Estimates, from a fitted model

Columns: ML-estimated total thermal conductivity [W/(m K)]; ML-estimated heat of formation [eV per atom]
NbCu₃Se₀.₇S₃.₃: 2.88 -0.69
CdF₀.₃Cl₀.₇: 1.00 -1.2
Tl₂AsS₃: 0.56 -0.29
SnMgSb₂: 4.02 -0.21
palladium(IV) chloride: 3.26 -0.41
Zn3Sn2Te6: 1.47 -0.40
SnTm₂S₅: 1.39 -1.6
Sn₀.₆Co₁.₄AgS₄: 1.47 -0.46
Rh₀.₆₇Se₁.₉₆S₀.₀₄: 4.17 -0.44
GaCa₃Sb₃: 1.48 -0.9
PtAg₂NiO₄ [P2/m]: 3.70 -0.67
Ga₂Ba₅As₆: 0.95 -1.1
AlTe: 7.9 -0.52
MoYAs [F4̄3m]: 6.1 -0.8
Ga₀.₁Ge₀.₉: 13.9 0.00
VC₀.₅₅₈Sb₀.₃₇₂: 18.7 -0.42
NaY₀.₉₉Er₀.₀₁F₄: 4.68 -4.0
Hf₀.₇₅Ta₀.₂₅C₀.₉₆: 35.2 -1.1
Ba2CdSb2 [P63/mmc]: 0.86 -1.0
GeMg₂S₄: 2.12 -1.2
BaBr₂Se₇H₂: 0.55 -0.52
LaHgSe₃: 0.56 -1.3
Ga₅Y₃Se₁₂: 1.26 -1.3
TlGd₂I₇: 0.400 -1.4